ML-r2SCAN with hybrid band edges gives amorphous Sm0.8Sr0.2O1.4 on Si (remark: a learned potential made the glass; this method failed a lab check; 4f levels left out) an electron barrier of 1.37 eV.
ML-DFT (r2SCAN) gives rhombohedral Y8HoGa7O24 (R-3) (temp. 300 K) an isotopically pure lattice thermal conductivity of 2.76 W/(m K).